Estimated by a model fitted to DFT

Q: What does estimated HSE06 give for a complex of a Na substitutional on Mo and the Ni interstitial in 2H-moly disulfide?
A: The Eb (neutral defects, isolated defects minus complex) is 1.97 eV.

Q: What does ML-HSE06 give for a complex of an Ag substitutional on C and a B substitutional on C in 4H-carborundum?
A: The Eb (neutral defects, isolated defects minus complex) is 1.63 eV.

Task: estimate the estimated HSE06 result for a complex of substitutional P and substitutional Zn in Ge (germanium).
Answer: Eb ((P_Ge-Zn_Ge)[1-] formed from P_Ge[1+] + Zn_Ge[2-], isolated defects minus complex) 0.9 eV

Q: What does surrogate HSE06 give for a complex of a N substitutional on O and a Sc substitutional on Ti in anatase titanium(IV) oxide [I41/amd, tetragonal]?
A: The Eb ((N_O-Sc_Ti)[2-] formed from N_O[1-] + Sc_Ti[1-], isolated defects minus complex) is -0.33 eV.

Task: estimate the estimated HSE06 result for a complex of a Be substitutional on Ga and a Sr substitutional on Ga in GaN (gallium mononitride).
Answer: Eb ((Be_Ga-Sr_Ga)[0] formed from Be_Ga[0] + Sr_Ga[0], isolated defects minus complex) 1.27 eV

Task: estimate the ML-estimated HSE06 result for a complex of an In substitutional on Sr and a Mg substitutional on Sr in tetragonal strontium titanium trioxide.
Answer: Eb ((In_Sr-Mg_Sr)[1+] formed from In_Sr[1+] + Mg_Sr[0], isolated defects minus complex) -0.02 eV

Q: What does ML-estimated HSE06 give for a complex of a Ge substitutional on Al and antisite O on the Al sublattice in alpha-aluminum(III) oxide [R-3c, rhombohedral]?
A: The Eb (neutral defects, isolated defects minus complex) is 3.16 eV.

Q: What does estimated HSE06 give for a complex of a P substitutional on Si and a Re substitutional on Si in beta-trisilicon tetranitride [P63/m, hexagonal]?
A: The Eb ((P_Si-Re_Si)[2-] formed from P_Si[1-] + Re_Si[1-], isolated defects minus complex) is 0.78 eV.

Task: estimate the ML-estimated HSE06 result for a complex of substitutional Ag and substitutional N in Si (elemental silicon).
Answer: Eb ((Ag_Si-N_Si)[0] formed from Ag_Si[0] + N_Si[0], isolated defects minus complex) 1.88 eV

Q: What does surrogate HSE06 give for a complex of a C substitutional on La and the vanadium interstitial in hexagonal lanthanum sesquioxide [P-3m1, trigonal]?
A: The Eb ((C_La-vanadium_i)[0] formed from C_La[1-] + vanadium_i[1+], isolated defects minus complex) is 2.86 eV.

Task: estimate the surrogate HSE06 result for Al on Ge's site next to S on O's site in rutile GeO2 [P42/mnm].
Answer: Eb (neutral defects, isolated defects minus complex) 1.17 eV

Q: What does ML-predicted HSE06 give for a complex of a Ge substitutional on Ga and a vacant Sb site in GaSb (gallium(III) antimonide)?
A: The Eb (neutral defects, isolated defects minus complex) is 1.2 eV.

Task: estimate the surrogate HSE06 result for a complex of a Mo substitutional on Hf and a Sc substitutional on Hf in m-hafnium(IV) oxide.
Answer: Eb (Fermi level at the host's own trapped hole's level, isolated defects minus complex) -0.03 eV

Q: What does ML-HSE06 give for a complex of a Mg substitutional on Zn and a vacant Zn site in ZnTe (zinc telluride)?
A: The Eb (neutral defects, isolated defects minus complex) is 0.21 eV.

Q: What does surrogate HSE06 give for a complex of a Sr substitutional on Al and an Y substitutional on Al in rhombohedral perovskite lanthanum aluminium oxide?
A: The Eb ((Sr_Al-Y_Al)[0] formed from Sr_Al[0] + Y_Al[0], isolated defects minus complex) is 0.05 eV.

Task: estimate the ML-estimated HSE06 result for a complex of the C interstitial and the Li interstitial in AlAs (aluminium arsenide).
Answer: Eb ((C_i-Li_i)[1+] formed from C_i[0] + Li_i[1+], isolated defects minus complex) 0.49 eV